Within ML-r²SCAN, Sr2Hf3Er4Ge [P-4m2] is found to have an intraband plasma frequency of 2.01 eV.
Within ML-r2SCAN+rVV10, tin niobate (100) (C2/c)/zinc selenide (110) (F-43m) (remark: this method failed a lab check) is found to have a work of separation (WoS) of 0.31 J m-2.